Predictions of a model fitted to DFT for known or invented materials

When a neutral Y vacancy in YPtSi (Pnma) is calculated with ML-r²SCAN, the change in total supercell magnetisation on introducing a vacancy is -0.001 μB.
We ran ML-r²SCAN on the neutral O vacancy in MgGe4O9 (#150) and found that its change in total supercell magnetisation on introducing a vacancy is 0.001 μB.
We ran ML-r²SCAN on the neutral N vacancy in Li12Mg3Zr6N14 (#147) and found that its change in total supercell magnetisation on introducing a vacancy is 0.002 μB.
When the neutral Mg vacancy in CaMgNi (#123) is calculated with ML-r²SCAN, the change in total supercell magnetisation on introducing a vacancy is 0.004 μB.
When the neutral O vacancy in MnRe2O8 (#12) is calculated with ML-r²SCAN, the change in total supercell magnetisation on introducing a vacancy is -0.006 μB.
We ran ML-r²SCAN on a neutral N vacancy in Ca6Sn16N (Im-3m) and found that its change in total supercell magnetisation on introducing a vacancy is 0.004 μB.
When the neutral O vacancy in NbSbO5 (#129) is calculated with ML-r²SCAN, the change in total supercell magnetisation on introducing a vacancy is -0.001 μB.
We ran ML-r²SCAN on the neutral Ca vacancy in CaAg (#63) and found that its change in total supercell magnetisation on introducing a vacancy is 0.002 μB.